# A fitted model's guesses for possibly hypothetical materials

compound, theory, remark, work of separation [J/m²]
"cubic V3Sn(100) grown on fcc Cu(111), lattice match 4", ML-r2SCAN+rVV10, this method failed a lab check, 3.13
tetragonal GeO2(101) grown on orthorhombic W2C(111), ML-r2SCAN+rVV10, this method failed a lab check, 2.91
"rhombohedral Bi(0001) grown on cubic TiN(100), lattice match 2", ML-r2SCAN+rVV10, this method failed a lab check, 0.63
"Fm-3m ScSb(100) on P4/nmm SnO(001), fit 2", ML-r2SCAN+rVV10, this method failed a lab check, 0.39
orthorhombic AlTaO4(010) grown on tetragonal CuGaSe2(110), ML-r2SCAN+rVV10, this method failed a lab check, 0.62
tetragonal SnF4(001) grown on tetragonal ZnGeAs2(101), ML-r2SCAN+rVV10, this method failed a lab check, 0.42
"fcc Pd(111) grown on rhombohedral Al2O3(0001), lattice match 2", ML-r2SCAN+rVV10, this method failed a lab check, 1.50
Fm-3m NaF(100) on R-3m PdCoO2(01-12), ML-r2SCAN+rVV10, this method failed a lab check, 0.60
P63/mmc Re(0001) on F-43m InP(111)B, ML-r2SCAN+rVV10, this method failed a lab check, 3.16
tetragonal Mo2B(211) grown on tetragonal CuAl2(211), ML-r2SCAN+rVV10, this method failed a lab check, 3.78
tetragonal MgF2(100) grown on hexagonal ZnO(10-10), ML-r2SCAN+rVV10, this method failed a lab check, 0.84
Fm-3m SrCl2(111) on Fd-3m MgIn2S4(100), ML-r2SCAN+rVV10, this method failed a lab check, 0.44
GaSe(0001) [P63/mmc] grown on SiO2(001) [P41212], ML-r2SCAN+rVV10, this method failed a lab check, 0.49
rhombohedral YOF(0001) grown on orthorhombic Ag5SbS4(110), ML-r2SCAN+rVV10, this method failed a lab check, 0.29
monoclinic CuAl(10-1) grown on orthorhombic PtF4(100), ML-r2SCAN+rVV10, this method failed a lab check, 4.80
cubic Ir(111) grown on cubic Y2O3(110), ML-r2SCAN+rVV10, this method failed a lab check, 1.50
hexagonal AlN(11-20) grown on half-Heusler TaRuSb(110), ML-r2SCAN+rVV10, this method failed a lab check, 2.05
Pm-3m TiRe(100) on P21 HfZrO4(001) [ferroelectric hafnia (100)], ML-r2SCAN+rVV10, this method failed a lab check, 2.79
hexagonal Y5Ge3(0001) grown on hexagonal Ta3AlC2(0001), ML-r2SCAN+rVV10, this method failed a lab check, 3.30
L10 NbIr(100) grown on trigonal MgAl2C2(0001), ML-r2SCAN+rVV10, this method failed a lab check, 2.89
hexagonal WC(10-10) grown on kesterite Cu2ZnSnS4(001), ML-r2SCAN+rVV10, this method failed a lab check, 1.44
bcc Na(100) grown on orthorhombic Ta3N5(001), ML-r2SCAN+rVV10, this method failed a lab check, 1.36
"Fm-3m Pd(111) on P63/mmc Ru(10-11), fit 4", ML-r2SCAN+rVV10, this method failed a lab check, 4.95
"fcc Al(100) grown on cubic AlAs(110), lattice match 2", ML-r2SCAN+rVV10, this method failed a lab check, 0.90